These notes report only estimates from a machine-learned model of what the named methods would give, not calculations or measurements. Some random noise has been added.

ML-predicted r2SCAN relaxed separation work for Mo(110) deposited over Cr at 0.81 monolayer coverage on Mo2N(001) (anti-anatase structure) (remark: not checked against measurements): 4.55 J/m2.
Using ML-predicted r2SCAN+rVV10, we find that the separation energy per unit area (after relaxation, impurity kept on the side that minimizes the energy) for the Bi(0001)/Ti-ended Ti2AlN(0001) (211 MAX structure) stack with an amount of H equivalent to 3/4 ML between the layers (remark: this method has passed no lab check, and failed one on pairs that react) is 1.6 J/m2.
In the case of Al at a site normally held by Si at the plane of contact between V3Ge (relaxed from COD 1538974) and Si(111) (remark: an idealized interface), the best-site segregation energy (interface minus semiconductor interior) from ML-predicted r2SCAN is -1.5 eV.
The segregation energy (minimum dopant energy over interface sites minus its energy within the semiconductor) obtained with ML-predicted r2SCAN for C on the Ge sublattice at the plane of contact between Au (fcc) and Ge(111) (remark: an idealized interface) is 0.2 eV.
ML-predicted r2SCAN best-site segregation energy for the Al-on-Si substitution at the interface between LaRh3 and Si(111) (remark: an idealized interface): -1.7 eV.
Within ML-predicted r2SCAN, the dopant segregation energy (best interface site relative to the semiconductor interior, negative if the interface is preferred) for the Mo interstitial at the amorphous HfTiO4/Si(001) interface (remark: an idealized interface; a learned potential made the glass) comes to -0.1 eV.
Method: ML-predicted HSE06; property: neutral-pair binding energy (positive when the pair is more stable than its separate neutral parts); structure: a defect pair in wurtzite GaN with the Ti interstitial next to Sc at a site normally held by Ga; value: about 0.59 eV.
